crystal	space group	functional	surface energy σ [J/m²]
tetragonal CaCuAlSbO$_6$(110) slab	P4$_2$/n	ML-DFT (r2SCAN)	1.33
tetragonal Rb$_2$Ba$_4$Ca$_2$Ti$_4$O$_{15}$(100) slab	I-4	ML-DFT (r2SCAN)	0.85